Surrogate-model predictions

Within ML-estimated r²SCAN+rVV10, SrCaSn(100) [Pnma] on top of barium telluride (100) [Fm-3m] is found to have a separation work of 0.76 J/m2.
Within ML-estimated r²SCAN+rVV10, cobalt monoboride (001) [Pnma] on top of neodymium oxysulfide (0001) [P-3m1] (remark: this method failed a lab check: work of separation) is found to have a separation work of 1.48 J/m2.
Within ML-estimated r²SCAN+rVV10, sodium(111) [Im-3m] on top of TbMg(110) [Pm-3m] is found to have a separation work of 0.67 J/m2.